Machine-learning estimates for real and hypothetical materials (not calculations)

tetragonal hafnia (HfO₂) (P4₂/mnm, No. 136), oxygen vacancy migration, ion charge: -2, path: the easiest by ML-r²SCAN on a learned potential's paths => migration barrier 1.20 eV
tetragonal Cu(OH)Br (P4₁2₁2, No. 92), oxygen vacancy migration, ion charge: -2, path: the easiest by ML-r²SCAN on a learned potential's paths => migration barrier 0.81 eV
hexagonal Li₂Y₃Au₃ (P6₃/mcm, No. 193), yttrium hopping between interstitial positions, path: the easiest by ML-r²SCAN on a learned potential's paths => migration barrier 0.61 eV
rhombohedral Li₄Ta₃VO₁₂ (R3, No. 146), lithium vacancy migration, ion charge: 1, path: the easiest by ML-r²SCAN on a learned potential's paths => migration barrier 1.31 eV
hexagonal Hf₉Pt₄S (P6₃/mmc, No. 194), sulfur vacancy migration, path: the easiest by ML-r²SCAN on a learned potential's paths => migration barrier 3.47 eV
La2RuGe (P21/m), Ru migration by the vacancy mechanism, path: the easiest by ML-r²SCAN on a learned potential's paths => migration barrier 1.23 eV
orthorhombic ZrNbSi (Imma, No. 74), silicon hopping between interstitial positions, path: the easiest by ML-r²SCAN on a learned potential's paths => migration barrier 1.16 eV
Ba2InAlO5 (P63/mmc), Ba migration by the interstitial mechanism, charge: 2, path: the easiest by ML-HSE06 on a learned potential's paths => migration barrier 0.53 eV